Predictions of a model fitted to DFT

compound	space group	method	daylight transmission at 10 nm thickness [%]
triclinic Ba3SrCu2Sb2P2	P1, #1	ML-r2SCAN+rVV10	40.2
tetragonal ZnB8Ir8W3	P422, #89	ML-r²SCAN	18.8